Formula  Symmetry  System  Functional  Remark  Result
CaZnCdO3  Cmmm  -  ML-r2SCAN+U  -  ΔE_f -2.0 eV atom⁻¹
Sr3HfO5  P2/c  -  ML-r2SCAN  -  mean κ_lat at room temperature with no phonon–isotope scattering (r2SCAN phonon BTE) 2.7 W/(m K)
interface of β-Al0.25In0.25Ga1.5O3 with β-Al1.25In0.5Ga0.25O3 (substrate: β-Al0.25Ga1.75O3(001))  -  -  an ML model of a dielectric-dependent hybrid+SOC  this method failed a lab check  VBO (β-Al0.25In0.25Ga1.5O3 relative to β-Al1.25In0.5Ga0.25O3) 0.1 eV
K6InGaP4 (112) surface  I4mm  -  ML-r2SCAN  -  IP 2.3 eV
Sr3AlN3 (001) surface  Cmce  -  an ML model of the study of adsorption in HSE06 (starting from r2SCAN+rVV10's structures)  -  E_ads(S) from HSE06 -2.0 eV
CsK2As  Fm-3m  neutral arsenic vacancy (V_{As}), arsenic chemical potential at its upper limit  ML-r2SCAN  -  defect formation enthalpy ΔH_f 3.1 eV
GdBr3·6H2O  P2/c  -  ML-r2SCAN+rVV10  -  ΔE_f -1.3 eV atom⁻¹
amorphous V50Al28Si22 oxide  -  -  ML-r2SCAN+rVV10  a learned potential made the glass  volumetric mass density 3.3 g/cm^3